# ML estimates for known or invented materials

When YRh5 in contact with β-Ga2O3(100) is calculated with ML-DFT (r2SCAN), the interface energy is -0.57 J/m². We ran ML-DFT (r2SCAN) on VB2 in contact with GaN(000-1) and found that its interface energy is 1.79 J/m².